Estimates for ideal, clean interfaces

{"formula": "P63/mmc TaS2(0001) on F-43m GaSb(111)B", "xc": "ML-predicted r2SCAN+rVV10", "remark": "this method failed a lab check: work of separation", "work of separation W_sep [J/m^2]": 0.64}
{"formula": "Cmc21 Si2N2O(010) on P3121 Se(10-10)", "xc": "ML-predicted r2SCAN+rVV10", "work of separation W_sep [J/m^2]": 0.58}
{"formula": "B13C2(01-12) (R-3m) on zinc selenide (110) (F-43m)", "xc": "ML-predicted r2SCAN+rVV10", "remark": "this method failed a lab check: work of separation", "work of separation W_sep [J/m^2]": 1.17}
{"formula": "zirconium digermanide (010) (Cmcm) on VRh3(111) (Pm-3m)", "xc": "ML-predicted r2SCAN+rVV10", "work of separation W_sep [J/m^2]": 3.89}
{"formula": "nickel arsenide (10-11) (P63/mmc) on erbium antimonide (100) (Fm-3m)", "xc": "ML-predicted r2SCAN+rVV10", "work of separation W_sep [J/m^2]": 1.62}
{"formula": "Fd-3m LaRh2(110) on Fd-3m La2Zr2O7(110)", "xc": "ML-predicted r2SCAN+rVV10", "remark": "this method failed a lab check: work of separation", "work of separation W_sep [J/m^2]": 1.26}
{"formula": "vanadium diboride (10-12) (P6/mmm) on HfIr3(100) (Pm-3m)", "xc": "ML-predicted r2SCAN+rVV10", "work of separation W_sep [J/m^2]": 5.54}
{"formula": "R-3m CuAlO2(01-12) on F-43m TiNiSn(110)", "xc": "ML-predicted r2SCAN+rVV10", "work of separation W_sep [J/m^2]": 1.76}
{"formula": "nickel diantimonide (101) (Pnnm) on ruthenium aluminide (100) (Pm-3m)", "xc": "ML-predicted r2SCAN+rVV10", "work of separation W_sep [J/m^2]": 3.6}
{"formula": "dimolybdenum boride (001) (I4/mcm) on silver zinc tin sulfide (001) (I-42m)", "xc": "ML-predicted r2SCAN+rVV10", "remark": "this method failed a lab check: work of separation", "work of separation W_sep [J/m^2]": 2.75}
{"formula": "Nb6C5(11-1) (C2/m) on copper diselenide (010) (Pnnm)", "xc": "ML-predicted r2SCAN+rVV10", "work of separation W_sep [J/m^2]": 3.09}
{"formula": "Pt3Si(11-1) (C2/m) on lead(111) (Fm-3m)", "xc": "ML-predicted r2SCAN+rVV10", "work of separation W_sep [J/m^2]": 2.17}